* amorphous boron silicon titanium oxide (B$_{0.61}$Si$_{0.28}$Ti$_{0.11}$O$_{1.695}$): ML-r2SCAN+rVV10 (remark: a learned potential made the glass) formation energy -2.7 eV/atom
* Cu-Zr amorphous alloy (39 at.% Zr, balance Cu): ML-r2SCAN (remark: a learned potential made the glass) formation energy -0.1 eV/atom
* amorphous Zr91Y9 oxynitride with 50% N: ML-r2SCAN+rVV10 (remark: a learned potential made the glass) formation energy -2.6 eV/atom
* a-Te-Ge-Nb (39 at.% Ge and 8 at.% Nb, balance Te): ML-r2SCAN+rVV10 (remark: a learned potential made the glass) formation energy 0.0 eV/atom
* amorphous Sb33Sn17Te31S19: ML-r2SCAN+rVV10 (remark: a learned potential made the glass) formation energy -0.1 eV/atom
* amorphous aluminum boron lithium oxide (Al$_{0.66}$B$_{0.26}$Li$_{0.08}$O$_{1.42}$): ML-r2SCAN+rVV10 (remark: a learned potential made the glass) formation energy -3.0 eV/atom
* a-(Si$_{0.55}$Ge$_{0.39}$Ti$_{0.06}$)O$_{2}$: ML-r2SCAN+rVV10 (remark: a learned potential made the glass) formation energy -2.5 eV/atom
* amorphous Mg82Bi18 oxide: ML-r2SCAN+rVV10 (remark: a learned potential made the glass) formation energy -2.5 eV/atom
* amorphous Ni62Ti22Zr16 oxide: ML-r2SCAN+rVV10 (remark: a learned potential made the glass) formation energy -2.5 eV/atom
* amorphous Mg51Al49 oxynitride with 24% N: ML-r2SCAN+rVV10 (remark: a learned potential made the glass) formation energy -2.6 eV/atom
* amorphous Ti57Sn43 oxide: ML-r2SCAN+rVV10 (remark: a learned potential made the glass) formation energy -2.7 eV/atom
* a-Te-S-Pb-Ta (14 at.% S, 11 at.% Pb and 4 at.% Ta, balance Te): ML-r2SCAN+rVV10 (remark: a learned potential made the glass) formation energy 0.0 eV/atom
* a-Zr-Zn-O (cation ratio Zr:Zn = 80:20): ML-r2SCAN+rVV10 (remark: a learned potential made the glass) formation energy -3.4 eV/atom
* amorphous La49Ta45Hf6 oxide: ML-r2SCAN+rVV10 (remark: a learned potential made the glass) formation energy -3.5 eV/atom
* amorphous Al79As21 oxynitride with 15% N: ML-r2SCAN+rVV10 (remark: a learned potential made the glass) formation energy -2.6 eV/atom
* amorphous Hf81Ta19 oxide: ML-r2SCAN+rVV10 (remark: a learned potential made the glass) formation energy -3.6 eV/atom
* amorphous zinc indium tungsten oxide (Zn$_{0.61}$In$_{0.31}$W$_{0.08}$O$_{1.315}$): ML-r2SCAN+rVV10 (remark: a learned potential made the glass) formation energy -1.7 eV/atom
* a-Se-As-B (29 at.% As and 25 at.% B, balance Se): ML-r2SCAN+rVV10 (remark: a learned potential made the glass) formation energy -0.2 eV/atom
* Al-B-Mo-W amorphous alloy (34 at.% B, 26 at.% Mo and 5 at.% W, balance Al): ML-r2SCAN (remark: a learned potential made the glass) formation energy -0.1 eV/atom
* a-S-Sb-Ge-Se (27 at.% Sb, 26 at.% Ge and 12 at.% Se, balance S): ML-r2SCAN+rVV10 (remark: a learned potential made the glass) formation energy -0.1 eV/atom
* amorphous boron aluminum silicon oxide (B$_{0.63}$Al$_{0.21}$Si$_{0.16}$O$_{1.58}$): ML-r2SCAN+rVV10 (remark: a learned potential made the glass) formation energy -2.7 eV/atom
* a-(SnO2)0.64(TiO2)0.19(SiO2)0.17: ML-r2SCAN+rVV10 (remark: a learned potential made the glass) formation energy -2.2 eV/atom
* amorphous tantalum silicon aluminum oxide (Ta$_{0.66}$Si$_{0.21}$Al$_{0.13}$O$_{2.265}$): ML-r2SCAN+rVV10 (remark: a learned potential made the glass) formation energy -3.0 eV/atom
* a-Ta-Y-Al-O (cation ratio Ta:Y:Al = 79:15:6): ML-r2SCAN+rVV10 (remark: a learned potential made the glass) formation energy -3.2 eV/atom